Surrogate-model predictions

## cubic diamond (C), As at a substitutional site paired with Mo at a substitutional site (AsC–MoC)
estimated HSE06 results
binding energy (positive if they attract) (As_C(+1) + Mo_C(-1) → As_C–Mo_C(0)): 2.17 eV